Rough figures, taken from calculations and perturbed at random.

Applied to interstitial Cu at the In0.5Ga0.5As/InP(001) interface (1.43×10¹⁴ per cm²), approximate HSE06 hybrid DFT gives the E_seg (relative to bulk InP) as -0.1 eV.
Checked the approximate r2SCAN meta-GGA free energy of solute segregation to grain boundaries for K solute in hcp Co at 800 K and got -1.7 eV.
Within the approximate HSE06 hybrid DFT approximation, the metastable (+/0) charge transition level below the CBM for the Hf_{In}-V_{Zn} complex in InGaZnO4 (IGZO) (P2/m, No. 10, an ordered alloy) (remark: the host may rearrange around Hf_In–v_Zn(+1)) takes the value 2.1 eV.
The approximate r2SCAN meta-GGA functional places the unrelaxed interfacial separation energy per unit area for In/amorphous Al2O3 (remark: a learned potential made the glass) at 0.50 J/m².
Approximate HSE06 hybrid DFT | Zn on In's site next to Zr on In's site in bixbyite In2O3 (Ia-3) | pairing energy (positive means attraction) for neutral defects | 2.35 eV
Modelling the Se-for-As or Se-for-P substitution at the heterointerface of In0.5Ga0.5As on (001)-oriented InP (1.43×10¹⁴ per cm²) with approximate HSE06 hybrid DFT, one finds that the E_seg (relative to bulk In0.5Ga0.5As) is -0.01 eV.
The predicted pairing energy (positive means attraction) for Mg_{Ga} (q = 0) + H_{i} (q = +1) → (Mg_{Ga}–H_{i}) (q = +1) for the Mg_{Ga}-H_{i} complex in beta-gallium oxide, using approximate PBE0, is about 0.43 eV.
Estimated pairing energy (positive means attraction) for neutral defects for the In_{Ga}-Mn_{Ga} complex in wurtzite gallium nitride (approximate HSE06 hybrid DFT): about 0.48 eV.
